Approximate values from a learned model (not simulated directly)

[ML-HSE06+SOC] In0.375Ga0.625As0.125Sb0.875/Al0.6875Ga0.3125As0.3125Sb0.6875 heterostructure, (001) orientation, at the in-plane lattice constant of GaAs (remark: this method failed a lab check): CBO (Al0.6875Ga0.3125As0.3125Sb0.6875 − In0.375Ga0.625As0.125Sb0.875) = 0.2 eV
[ML-r²SCAN] LuNbO3 (Pmm2): mh = 0.7 mₑ
[ML-r2SCAN+rVV10 with HSE06 band edges] SrO(100) (Fm-3m)/CuInSe2(110) (I-42d), lattice match 2: VBO (SrO − CuInSe2) = -1.5 eV
[ML-HSE06] Ca2In2Se5 (P-3m1, No. 164): optical dielectric constant = 5.8
[ML-r2SCAN+rVV10 with HSE06 band edges] P21/c XeF3(10-1) on R-3m KErS2(10-14) (remark: 4f levels left out): VBO (XeF3 − KErS2) = -1.8 eV
[ML-r2SCAN+rVV10, quasi-harmonic to first order] La2PbSSe3 (P2_13, No. 198): r2SCAN-calculated average linear thermal expansivity at T = 300 K = 13 10⁻⁶/K
[ML-r2SCAN+U] O6SiV2 (P2_1/c, No. 14): predicted energy gap = 0.9 eV
[ML-HSE06] Ca2CuIrO5 (Immm, No. 71): predicted energy gap = 0.1 eV
[ML-r2SCAN+rVV10] Y3Al5O12(100) (Ia-3d)/SiGe(110) (F-43m) interface (remark: this method failed a lab check): separation work = 1.5 J m⁻²
[ML-r2SCAN+rVV10] AuRhTa (P6_3/mmc, No. 194): predicted energy gap = 0.0 eV
[ML-r2SCAN with HSE06 band edges] AsSbTe3 (Pnma, No. 62), Sb vacancy (V(Sb)), growth conditions giving the lowest defect formation energy (remark: further charges may be stable): formation energy with the Fermi level at midgap = 0.2 eV
[ML-r2SCAN+U] CrO6W2 (P3, No. 143): E_f = -2.1 eV per atom
[ML-r2SCAN+rVV10] FMg3NOS3Y2 (P2_1/m, No. 11), (1 1 -1) slab: VBM depth below vacuum = 4.9 eV
[ML-r²SCAN] Cr4Mo3 (I4/mmm, No. 139): bulk modulus = 167 GPa
[ML-HSE06+SOC] In0.25Ga0.75As0.0625P0.9375/Al0.375Ga0.625As0.8125P0.1875 heterostructure, (001) orientation, at the in-plane lattice constant of GaAs (remark: this method failed a lab check): CBO (Al0.375Ga0.625As0.8125P0.1875 − In0.25Ga0.75As0.0625P0.9375) = 0.1 eV
[ML-r2SCAN with HSE06's shift] amorphous Ta0.78Zr0.22O2.39 (remark: a learned potential made the glass; this method failed a lab check): predicted Eg (Tauc) = 4.7 eV
[ML-r²SCAN] a-SiO2/a-HfO2 (oxide layer: 75% Rb + 25% Ce) (remark: a learned potential made the glass; this method failed a lab check; the HfO2 is largely crystalline): ΔVt = -1.56 V
[ML-r2SCAN+rVV10] TaNi3(001) (Pmmn)/Hf(0001) (P6_3/mmc) interface (remark: this method failed a lab check): separation work = 4.9 J m⁻²
[ML-GGA-PBEsol] Mo3C2H (P-62m, No. 189): bulk modulus = 334 GPa
[ML-HSE06] amorphous Se0.67Si0.33 (remark: a learned potential made the glass): predicted gap without tail states = 3.0 eV
[ML-HSE06] Cs2O6TeZr (Fm-3m, No. 225): predicted energy gap = 3.7 eV
[ML-r²SCAN] In2MgN4Si (I-42m, No. 121), evaluated at temperature T = 300 K: isotopically pure lattice thermal conductivity = 47 W/(m·K)
[ML-HSE06] O14Rb8Sn5 (R-3c, No. 167): E_f = -1.6 eV per atom
[ML-r2SCAN with hybrid band edges] a-Al2Mg2O5/InGaAs2 interface (remark: a learned potential made the glass; this method failed a lab check): conduction band offset (Al2Mg2O5 relative to InGaAs2) = 2.7 eV
[ML-r2SCAN+rVV10] Rh(001) on top of Ni2Si(210) (Co2Si structure) (remark: this method failed a lab check): ideal work of separation (W_sep) = 4.7 J m⁻²
[ML-HSE06] Al2BeS3Se (P1, No. 1): optical dielectric constant = 4.9
[ML-r²SCAN] amorphous Al0.66Mg0.19Si0.15O1.48 (remark: a learned potential made the glass): energy of formation per atom = -3.1 eV per atom
[ML-r2SCAN with HSE06 band edges] DyIO4Sn2 (P4/mmm, No. 123), Cl substituting for O (Cl(O)), growth conditions giving the lowest defect formation energy (remark: further charges may be stable): formation energy with the Fermi level at midgap = 2.3 eV
[ML-r²SCAN] a-SiO2/a-HfO2 (oxide layer: 50% Lu + 50% Nb, 3.6×10¹⁴ cations/cm²) (remark: a learned potential made the glass; this method failed a lab check; the HfO2 is largely crystalline): ΔVt = -0.07 V
[ML-r²SCAN] AgBa3Cu17P6 (C2/m, No. 12): free-carrier plasma frequency = 2.9 eV
[ML-r2SCAN with HSE06 band edges] barium tungstate (BaWO4) (I4_1/a, No. 88), F substituting for O (F(O)), growth conditions giving the lowest defect formation energy (remark: further charges may be stable): formation energy with the Fermi level at midgap = 0.7 eV
[ML-r²SCAN] IrBiF6 (R-3): bulk modulus = 25 GPa